These calculated values have been blurred a little, so none is exact

* monoclinic HfO2, complex of S on the O site and Ti replacing a Hf atom: approximate HSE06 fixed-charge binding energy for S_O(0) + Ti_Hf(0) → S_O–Ti_Hf(0) 0.56 eV
* alpha-Al2O3 (R-3c), nearest-neighbor pair of Hf substituting for Al and Cl replacing an O atom: approximate HSE06 (remark: Cl_O–Hf_Al(0) has rearranged away from the named sites; the host may rearrange around Cl_O–Hf_Al(0)) +1/0 level relative to the VBM 6.1 eV